Output of a DFT surrogate (not calculations)

SnK6Se5(001) [P1] (from the bulk band edges) was studied in ML-r2SCAN+rVV10, where its CBM depth below vacuum equals 1.74 eV. AsH6NO8 [Pmn2_1] was studied in ML-r2SCAN+rVV10 shifted to the HSE06 gap, where its refractive index in the long-wavelength limit equals 1.562. Within ML-r²SCAN, BiFe3La4O12 [P4_2bc] is found to have an effective mass of electrons along the crystallographic c axis of 7.9 m_0. Ag4Mg3La2 [P-3m1] was studied in ML-r²SCAN, where its mean imaginary part of the interband dielectric function from 800 to 2500 nm equals 38.6. Ru2Th [P6_3/mmc] was studied in ML-r²SCAN, where its vibrational free energy at 100 K equals 13.3 meV/atom. Within ML-r²SCAN, CaGePdO6 [Pc] (at 300 K) is found to have a median mean free path of heat-carrying phonons of 33.9 nm. Within ML-r2SCAN+rVV10 shifted to the HSE06 gap, CrH4CrS3 [P-421m] is found to have a refractive index in the long-wavelength limit of 2.57. Within ML-r²SCAN, InPd9Mn2 [P4/mmm] is found to have a figure of merit ρλ along the optimal transport axis of 10.9 ×10⁻¹⁶ Ω m². Al2AuMg5 [Pbam] was studied in ML-r²SCAN, where its real part of the dielectric constant at a wavelength of 633 nm equals -27.9. NdMn3Sc4O12 [R-3] was studied in ML-r2SCAN+U, where its energy distance to the next-lowest conduction band with the same spin orientation equals 0.02 eV. Within ML-r²SCAN, V_C (q = 0) in HgH10C6O2 [P2_1/c] (C-rich conditions) is found to have a ΔM_tot of 0.01 μ_B. Fe3ZrLa2Ge3 [Pnma] was studied in ML-r²SCAN, where its saturation magnetic polarisation J_s equals 0.000 T. Within ML-r²SCAN, Ni3Cu3In3Al3Zr [C2] is found to have an ε_2^inter(2 eV) of 22.1. Fm-3m TaC(100) on Pm-3m SrTl(110) was studied in ML-r2SCAN+rVV10, where its work function difference (TaC minus SrTl) equals 0.51 eV. HfRh4Zn3 [Immm] was studied in ML-r²SCAN, where its single-crystal elastic constant C13 equals 156 GPa. Pt2ReTcO6 [Imma] was studied in ML-r²SCAN, where its atomic volume equals 12.1 Å³/atom.